Read every value below as a machine-learned estimate of what the stated method would give, not as a calculation or measurement. Some random noise has been added.

In the ML-predicted DFT (r2SCAN) description of interstitial aluminum at the Cr3Ge/SiGe (100) interface (remark: an idealized interface), the segregation energy is -2.5 eV.
With the ML-predicted DFT (r2SCAN) functional, the solute segregation energy (energy with the dopant at its preferred interface site less that with it in the semiconductor) for zinc at a site normally held by Si sitting between the tantalum carbide film and the silicon (110) surface (remark: an idealized interface) works out to -1.79 eV.
For a single silver interstitial at the silicon (100) face beneath a layer of Al0.6Nd0.4O1.5 (remark: an idealized interface; a learned potential made the glass), the dopant segregation energy at the ML-predicted DFT (r2SCAN) level of theory is -0.7 eV.
In the ML-predicted DFT (r2SCAN) description of iron at an interstitial site at the interface that silicon (100) forms with Rh2Sb (remark: an idealized interface), the segregation energy (dopant energy at the best interface site minus that inside the semiconductor) is -1.8 eV.
Question: For TaSn2 on silicon (100) with one nickel atom in an interstitial position at the interface (remark: an idealized interface), what is the segregation energy (best interface site versus semiconductor bulk, negative values favour pile-up) in ML-predicted DFT (r2SCAN)? Answer: about -1.2 eV.
The ML-predicted DFT (r2SCAN) number for the segregation energy (energy change on moving the dopant from inside the semiconductor to its most stable interface site) of interstitial aluminum at the tungsten/germanium (111) interface (remark: an idealized interface) is -2.9 eV.
For boron at an interstitial site at the SiGe (100) face beneath a layer of TiNi2Ga (relaxed from COD 1522461) (remark: an idealized interface), we find the ML-predicted DFT (r2SCAN) segregation energy (dopant energy at the best interface site minus that inside the semiconductor) to be -3.34 eV.
The bulk-to-interface segregation energy obtained with ML-predicted DFT (r2SCAN) for one phosphorus atom in place of a host Si atom at the silicon (111) face beneath a layer of strontium (remark: an idealized interface) is -2.1 eV.
When YIn3 (relaxed from COD 1539399) on germanium (111) with the ruthenium interstitial at the interface (remark: an idealized interface) is treated with ML-predicted DFT (r2SCAN), the energy of segregation (dopant at the optimal interface site minus dopant in the semiconductor) is -2.5 eV.
Going by ML-predicted DFT (r2SCAN), the segregation energy (dopant energy at the best interface site minus that inside the semiconductor) for gallium at a site normally held by Si at the buried interface of trimolybdenum phosphide-covered silicon (111) (remark: an idealized interface) should be -0.74 eV.
The value we adopt for the ML-predicted DFT (r2SCAN) interface segregation energy of the nickel interstitial in the interfacial region of C49-TiSi2/SiGe (100) (remark: an idealized interface) is about -1.8 eV.
For the Mo3Ge (A15)/silicon (111) heterointerface hosting one silver atom in an interstitial position (remark: an idealized interface), the ML-predicted DFT (r2SCAN) segregation energy (final minus initial energy as the dopant leaves the semiconductor interior for the best interface site) is -2.3 eV.
As for a substitutional selenium atom at the interface of RhSb on silicon (100) (remark: an idealized interface), the dopant segregation energy with ML-predicted DFT (r2SCAN) comes out at -2.19 eV.
The ML-predicted DFT (r2SCAN) segregation energy per atom (most stable interface position minus a position inside the semiconductor) for the tellurium-on-Si substitution at the calcium/SiGe (100) interface (remark: an idealized interface) is -3.2 eV.
What does ML-predicted DFT (r2SCAN) give for the segregation energy (final minus initial energy as the dopant leaves the semiconductor interior for the best interface site) of the Be_Si substitutional defect at the buried interface of Hf2Cu (relaxed from COD 1524980)-covered silicon (100) (remark: an idealized interface)? about -2.2 eV.
